Values estimated by a neural network for possibly hypothetical materials (not calculations):

Calculations on the (010) surface of BeGeN2 in Pna2_1 with an ML model of the study of adsorption in HSE06 (starting from r2SCAN+rVV10's structures) yield an E_ads(S) from HSE06 of -0.2 eV.

Calculations on Si4PdBiTe2 in P-6m2 with ML-DFT (r2SCAN) yield a shear modulus G of 19 GPa.

Calculations on amorphous SiO2/HfO2 with an oxide layer of 50% Ge and 50% Y, at 3.6×10¹⁴ cations/cm² with ML-DFT (r2SCAN) (remark: a learned potential made the glass; this method failed a lab check; the HfO2 is largely crystalline) yield a ΔVt of -0.19 V.

With ML-DFT (r2SCAN), we obtain for ScTi12 in I4/mmm a formation enthalpy of 0.1 eV/atom.

With ML-r2SCAN+rVV10, we obtain for the cubic ZrN (100)/orthorhombic IrSi (010) interface (remark: this method failed a lab check) a W_sep of 2.7 J m⁻².

Calculations on the (0001) surface of Sr2PBr in R-3m with ML-r2SCAN+rVV10 yield a valence band maximum below the vacuum level of 4.6 eV.

With an ML model of a learned potential, we obtain for a-SiO2-Al2O3 (molar ratio 92.5:7.5) a volumetric mass density of 2.2 g/cc.

Calculations on Pd2V3Ti3 in Pmm2 with ML-DFT (r2SCAN) yield a plasma frequency ω_p of 2.2 eV.

With ML-r2SCAN+rVV10, we obtain for a-ZrO2-B2O3-MgO (molar ratio 65.2:12.4:22.5) (remark: a learned potential made the glass) an energy of formation ΔE_f of -3.3 eV/atom.

Calculations on RaI3F in P4/nmm with ML-hybrid DFT (HSE06) (remark: without LO-TO splitting) yield a highest phonon wavenumber at q = 0 (without LO–TO splitting) of 233 cm-1.

Calculations on a film of cubic NbC (100) on rhombohedral RbSmS2 (10-14) with ML-r2SCAN+rVV10 with HSE06 band edges (remark: this method failed a lab check; 4f levels left out) yield a Schottky barrier to the conduction band of 0.9 eV.

Calculations on cubic NaBr (100) deposited on tetragonal CuInSe2 (110), coincidence cell 2 with ML-r2SCAN+rVV10 with HSE06 band edges yield a valence band step from the substrate to the film of -2.3 eV.

With ML-DFT (r2SCAN), we obtain for the W–Cl exchange defect in WSm3O6Cl3 in Cc (charge: 0) an energy cost of swapping two nearby atoms of 6.7 eV.

Calculations on AgCa4O5 in C2/m with ML-DFT (r2SCAN) yield a shear modulus G of 62 GPa.

With ML-DFT (r2SCAN), we obtain for Dy2Cu4Si3Ge in P-62m a plasma frequency ω_p of 4.0 eV.

Calculations on In on Li's site in Li2InGaO4 in P-3m1 (in the growth that favours it most) with ML-r2SCAN with HSE06 band edges (remark: further charges may be stable) yield a defect formation energy E^f for a mid-gap Fermi level of -0.5 eV.